Within ML-DFT-r2SCAN, the GaN(0001)/AuPb2 interface is found to have an interfacial energy of 1.49 J/m2. Within ML-DFT-r2SCAN, the AlGaN2(0001)/LaCu2 interface is found to have an interfacial energy of 0.38 J/m2.